Machine-learning estimates (not first-principles results).

[ML-HSE06 + spin-orbit coupling] In0.125Al0.875As/Hg0.25Zn0.25Cd0.1875Mg0.3125Se on InP(001) (remark: this method failed a lab check): electron barrier from the first layer into the second = -0.73 eV
[ML-HSE06 + spin-orbit coupling] junction between ZnTe0.125Se0.875 and In0.375Al0.1875Ga0.4375As on a (001) InP substrate (remark: this method failed a lab check): electron barrier from the first layer into the second = -0.36 eV
[ML-HSE06 + spin-orbit coupling] In0.1875Ga0.8125Sb/Al0.3125Ga0.6875Sb on ZnTe(001) (remark: this method failed a lab check): electron barrier from the first layer into the second = 0.36 eV
[ML-HSE06 + spin-orbit coupling] junction between Al0.8125Ga0.1875As0.625P0.375 and ZnTe0.125Se0.875 on a (001) GaAs substrate (remark: this method failed a lab check): electron barrier from the first layer into the second = -0.02 eV
[ML-HSE06 + spin-orbit coupling] junction between In0.5625Al0.0625Ga0.375As and AlSb0.875As0.125 on a (001) GaSb substrate (remark: this method failed a lab check): electron barrier from the first layer into the second = 1.24 eV
[ML-HSE06 + spin-orbit coupling] junction between MgSe0.5S0.5 and GaSb0.125As0.875 on a (001) ZnSe substrate (remark: this method failed a lab check): electron barrier from the first layer into the second = -0.48 eV
[ML-HSE06 + spin-orbit coupling] junction between Sn0.125Si0.875 and Si0.625Ge0.3125Sn0.0625 on a (001) Si0.5Ge0.5 substrate (remark: this method failed a lab check): electron barrier from the first layer into the second = 0.12 eV
[ML-HSE06 + spin-orbit coupling] junction between In0.125Ga0.875As0.9375P0.0625 and Al0.875In0.125As on a (001) GaAs substrate (remark: this method failed a lab check): electron barrier from the first layer into the second = 0.26 eV
[ML-HSE06 + spin-orbit coupling] junction between MgTe0.3125Se0.6875 and In0.8125Al0.1875As0.75Sb0.25 on a (001) InAs substrate (remark: this method failed a lab check): electron barrier from the first layer into the second = -1.07 eV
[ML-HSE06 + spin-orbit coupling] In0.5Al0.5As/In0.375Al0.25Ga0.375As on In0.625Ga0.375As(001) (remark: this method failed a lab check): electron barrier from the first layer into the second = -0.25 eV
[ML-HSE06 + spin-orbit coupling] junction between Si and Ge0.78125Si0.21875 on a (110) Ge substrate (remark: this method failed a lab check): electron barrier from the first layer into the second = 0.44 eV
[ML-HSE06 + spin-orbit coupling] junction between Cd0.9375Hg0.0625S and Al0.5In0.5As on a (001) In0.625Al0.375As substrate (remark: this method failed a lab check): electron barrier from the first layer into the second = 0.53 eV
[ML-HSE06 + spin-orbit coupling] In0.9375Ga0.0625As0.3125P0.6875/In0.4375Ga0.5625As on InP(110) (remark: this method failed a lab check): electron barrier from the first layer into the second = -0.19 eV
[ML-HSE06 + spin-orbit coupling] junction between InSb0.125As0.875 and Al0.375In0.625As on a (001) In0.8125Ga0.1875P substrate (remark: this method failed a lab check): electron barrier from the first layer into the second = 0.52 eV
[ML-HSE06 + spin-orbit coupling] junction between InP and AlSb0.3125As0.6875 on a (001) In0.875Al0.125As substrate (remark: this method failed a lab check): electron barrier from the first layer into the second = 0.49 eV
[ML-HSE06 + spin-orbit coupling] junction between Zn0.9375Mg0.0625O and Ga0.25Al0.75N on a (0001) AlN substrate (remark: this method failed a lab check): electron barrier from the first layer into the second = 1.31 eV
[ML-HSE06 + spin-orbit coupling] junction between Ge and Al0.5Ga0.5As0.75Sb0.25 on a (001) GaAs substrate (remark: this method failed a lab check): electron barrier from the first layer into the second = 0.22 eV
[ML-HSE06 + spin-orbit coupling] junction between Ga0.375In0.625Sb and Ga0.375Al0.625As on a (001) GaAs substrate (remark: this method failed a lab check): electron barrier from the first layer into the second = 0.54 eV
[ML-HSE06 + spin-orbit coupling] Al0.25Ga0.75As0.9375Sb0.0625/Ge on Si0.1875Ge0.8125(001) (remark: this method failed a lab check): electron barrier from the first layer into the second = -0.10 eV
[ML-HSE06 + spin-orbit coupling] junction between CdSe0.375S0.625 and In0.5Al0.5As0.875Sb0.125 on a (001) ZnTe substrate (remark: this method failed a lab check): electron barrier from the first layer into the second = 0.38 eV
[ML-HSE06 + spin-orbit coupling] In0.6875Ga0.3125As0.25P0.75/InSb on InP(110) (remark: this method failed a lab check): electron barrier from the first layer into the second = 0.11 eV
[ML-HSE06 + spin-orbit coupling] CdSe/Hg0.1875Zn0.8125Se0.0625Te0.9375 on CdSe0.75Te0.25(110) (remark: this method failed a lab check): electron barrier from the first layer into the second = 0.79 eV
[ML-HSE06 + spin-orbit coupling] junction between Ge0.4375Si0.5625 and GaSb0.25As0.75 on a (001) Si0.25Ge0.75 substrate (remark: this method failed a lab check): electron barrier from the first layer into the second = 0.29 eV
[ML-HSE06 + spin-orbit coupling] junction between In0.125Al0.875As0.125P0.875 and In0.375Ga0.625As0.8125Sb0.1875 on a (001) InP substrate (remark: this method failed a lab check): electron barrier from the first layer into the second = -0.29 eV